Wherever a method is named below, the value is a machine-learned estimate of what it would give, not a calculation or measurement. Some random noise has been added.

The ML-HSE06 number for the binding energy Eb (> 0 is attractive) for neutral defects of In on Ge's site next to Sc on Si's site in zinc-blende SiGe (F-43m, an ordered alloy) is about 0.77 eV.
With exchange and correlation described by ML-HSE06, the sequential binding energy (energy with which the preformed neutral cluster holds one further neutral interstitial) for a vacancy with two Mg on neighbouring lattice sites in diamond cubic silicon with a single H interstitial attached is about 2.37 eV.
In ML-HSE06, the binding energy E_b (isolated defects minus complex) for neutral pair from neutral constituents associated with Cr on Si's site next to interstitial Sc in diamond cubic Si (Fd-3m) is 2.1 eV.
Our ML-HSE06 estimate of the interstitial trapping energy for an interstitial S atom attached to the AlV cluster in Si (remark: all defects neutral) is 5.4 eV.
The ML-HSE06 value of the complex binding energy for neutral defects (energy released on pairing) for a C substitutional on Ge adjacent to a Mg substitutional on Si in zinc-blende Si<sub>0.5</sub>Ge<sub>0.5</sub> (an ordered alloy) is 1.4 eV.
This section concerns a monovacancy with one Al substituted in its first shell in diamond cubic Si (Fd-3m) with Ni at an interstitial site attached, whose incremental binding energy (separate cluster and interstitial minus the combined complex, all neutral) in ML-HSE06 is about 2.9 eV.
Modelling Pt at an interstitial site bound to a cluster of one Zn substituted next to a vacancy in diamond cubic Si with ML-HSE06, one finds that the neutral-interstitial binding energy is 4.2 eV.
When a complex of Ni at an interstitial site and Mn on the Si site (Ni_{i}–Mn_{Si}) in zinc-blende Si0.5Ge0.5 (an ordered alloy) is treated with ML-HSE06, the E_bind (positive = bound) for neutral defects is 1.8 eV.
For a vacancy of Si next to Fe on Ge's site in zinc-blende SiGe (F-43m, an ordered alloy), the binding energy (isolated defects minus complex) for neutral pair from neutral constituents expected from ML-HSE06 is about 1.6 eV.
